| crystal | space group | system | functional | remark | result |
|---|---|---|---|---|---|
| LaCuTeSe | P2$_{1}$/c | Sb-on-Te substitution, defect formation energy minimized over growth conditions | ML-r²SCAN with HSE06 band edges | further charges may be stable | energy of defect formation with the Fermi level at the gap centre 0.80 eV |
| PoTe$_{3}$O$_{12}$(11-20) | R-3 | from the bulk band edges | ML-r²SCAN | - | ionization potential 9.40 eV |
| Cr3Ga on ZnS(001) | - | - | ML-r²SCAN with HSE06 band edges | this method failed a lab check | n-type barrier height 1.27 eV |
| SmSn2Si3 | P6/mmm | (20-21) surface | ML-r²SCAN | - | work function φ 4.13 eV |
| ScPd contact on GaP (100) | - | - | ML-r²SCAN | - | interface energy -0.06 J m-2 |
| Ga$_{0.5}$Al$_{0.5}$Sb/In$_{0.5625}$Al$_{0.4375}$As$_{0.75}$Sb$_{0.25}$ heterostructure on In$_{0.875}$Al$_{0.125}$As(001) | - | - | ML-HSE06+SOC | this method failed a lab check | band offset CBM(second layer) − CBM(first layer) -0.67 eV |
| Ba0.5Pb0.5Hf0.5Ti0.5O3/Ba0.5Sr0.5Zr0.75Sn0.25O3 on PbZr0.25Ti0.75O3(001) | - | - | an ML model of a dielectric-dependent hybrid+SOC | this method failed a lab check | band offset CBM(second layer) − CBM(first layer) 1.47 eV |
| SrNa$_{2}$MgV$_{2}$O$_{8}$ | P-3 | - | ML-r²SCAN | - | ε$_{s}$ 11.7 |
| gallium tin iodide (Ga$_{2}$SnI$_{6}$) | R3 | - | ML-r²SCAN+rVV10 | - | effective mass of a hole (m*$_{h}$) 1.24 m_0 |
| FeS$_{2}$ (iron disulfide) | P4$_{2}$/mnm | (110) facet | ML-r²SCAN | - | ionization potential 5.22 eV |
| ScRu contact on Si (100) | - | - | ML-r²SCAN with HSE06 band edges | this method failed a lab check | n-type barrier height 0.24 eV |
| aluminum scandium nitride (AlScN$_{2}$) | P3m1 | neutral N vacancy, N-rich chemical potentials | ML-r²SCAN | - | formation energy E$_{f}$ 4.62 eV |
| ML phosphorene contacted by NbSe$_{2}$ | - | - | ML-r²SCAN+rVV10 | - | work of adhesion W$_{adh}$ for rigid separation 0.31 J m-2 |
| CaMg$_{3}$Al$_{8}$ intermetallic | P3m1 | - | ML-r²SCAN | - | plasma energy 5.57 eV |
| rubidium strontium ruthenium oxide (RbSrRuO$_{3}$) | C2/m | - | ML-r²SCAN | - | effective mass of a hole (m*$_{h}$) 2.77 m_0 |
| Si$_{3}$O$_{4}$N$_{2}$H$_{2}$ | I-42m | - | ML-r²SCAN | - | enthalpy of formation -1.99 eV per atom |
| Ag$_{2}$Se$_{3}$O$_{8}$ | P2$_{1}$2$_{1}$2$_{1}$ | - | ML-r²SCAN | - | shear modulus 11.1 GPa |
| SrNi3Se4 | Pm-3n | - | ML-HSE | - | estimated VBM–CBM gap 0.00 eV |
| Cd2As2O7 | C2/m | (20-1) surface, from the bulk band edges | ML-r²SCAN | - | ionization potential 7.93 eV |
| Zr3Pt | I4/mmm | - | ML-r²SCAN | - | estimated VBM–CBM gap 0.00 eV |
| KAgSeO$_{4}$ | Pna2$_{1}$ | - | ML-r²SCAN | - | ion-clamped dielectric constant 2.92 |
| CaPd$_{5}$Sn$_{3}$ intermetallic | Cmcm | (001) facet | ML-r²SCAN | - | work function φ 3.87 eV |
| Pb(001) on Zr-ended Zr2SnC(0001) (211 MAX structure) | - | - | ML-r²SCAN+rVV10 | this method failed a lab check | reversible work per unit area to separate the interface into two free surfaces 2.57 J m-2 |
| Ta$_{2}$MnCu$_{6}$ intermetallic | R-3m | - | ML-r²SCAN | - | estimated VBM–CBM gap 0.00 eV |
| LaGd$_{2}$Y$_{6}$Zr$_{4}$Sc$_{3}$As$_{16}$ | Pmmn | - | ML-r²SCAN | - | plasma energy 2.91 eV |
| crystalline Ti$_{3}$Hf/a-Al$_{2}$O$_{3}$ stack, with 7 interfacial O atoms per nm² | - | - | ML-r²SCAN | a learned potential made the glass | work of adhesion W$_{ad}$ for rigid separation 2.41 J m-2 |
| manganese aluminum arsenide (MnAlAs$_{2}$) | P3m1 | (0001) facet | ML-r²SCAN | - | surface energy 0.67 J m-2 |
| CdInPS | R3m | Nd on In's site, in the growth that favours it most | ML-r²SCAN+rVV10 with HSE06 band edges | further charges may be stable | energy of defect formation with the Fermi level at the gap centre 1.75 eV |
| KNaAuBi | P21/m | - | ML-HSE | - | estimated VBM–CBM gap 0.94 eV |
| cesium indium oxide (CsIn$_{3}$O$_{5}$) | C2/c | - | ML-HSE | - | ion-clamped dielectric constant 3.70 |
| WIr3 on O-terminated diamond(110) | - | - | ML-r²SCAN | - | interface energy 2.00 J m-2 |
| In0.5Al0.375Ga0.125As/In0.5Al0.5As on InP(001) | - | - | ML-HSE06+SOC | this method failed a lab check | band offset CBM(second layer) − CBM(first layer) 0.16 eV |